Estimates, from a fitted model

For each compound: ML-estimated band gap energy [eV]; ML-estimated melting point [kelvins]
K4Sn3Te14, 0.97 790
KLu7Se10.75O0.25, 1.91 1800
SnAsTe, 0.50 820
GaCl3O9 (P6_3), 6.63 450
LiTi0.92Mn0.08Cu3Se4, 1.73 1200
Zn2Pr3Sb2.55Mo0.45O14, 3.22 1700
K9SmSe6, 2.41 1200
CsBiTe4Ge, 0.69 800
Eu3.97Sc0.03Br6O, 2.80 1100
Ca0.05Ba0.95P1.968, 1.14 1400
Mg4Si2Cl2O7, 7.55 1800
Ce0.95Y0.05CrOS2, 0.86 1800
Sr1.724H2.447Br0.8Cl0.2, 3.42 1100
Rb2KBr2I, 5.96 870
Cs8Sn4S15, 2.73 890
Be2SnGeP4, 1.69 1500
Hg0.2Zn0.8S, 2.49 1600
NaZnN, 1.43 1200
Al2Te2S, 2.55 1300
K12Cu6Ge6O24, 2.62 1300
CFe6Ho2Ni8O22, 1.97 1600
Hg0.7Mg0.3Te, 0.66 990
FeCuMo3O8, 0.86 1400
SnH6C2N2Cl5, 3.68 410